Estimates for ideal, clean interfaces

- Fd-3m Si(100) on Fm-3m HgF2(110): estimated r²SCAN+rVV10 work of separation 4.3 J/m²
- Zr₅Al₃C(10-10) [P6₃/mcm] grown on Co₂AlSi₂(11-20) [P-3m1]: estimated r²SCAN+rVV10 work of separation 3.5 J/m²